Within ML-r²SCAN+rVV10, the cubic LaRh2(110)/monoclinic Pb2O3(100) interface (remark: this method failed a lab check) is found to have an interface separation energy of 2.94 J m⁻².
Sn(100)/NaTaO3(120) (orthorhombic perovskite structure) was studied in ML-r²SCAN+rVV10 (remark: this method failed a lab check), where its work of interfacial separation per unit area equals 0.38 J m⁻².
Pd8Ga [I4/mmm, no. 139] was studied in ML-DFT-r2SCAN, where its estimated Eg equals 0.00 eV.
Within ML-DFT-r2SCAN, Ba3ZnAsIrO9 [P-3m1, no. 164] is found to have an effective mass of holes of 5.2 m0.